Machine-learning estimates, not calculations

With ML-predicted HSE06 hybrid DFT, we obtain for a nearest-neighbor Ti_{Hf}–B_{Hf} pair in monoclinic HfO2 in P21/c, #14 (remark: shallow levels aren't counted) a transition level above valence band (+1/0) of 0.74 eV.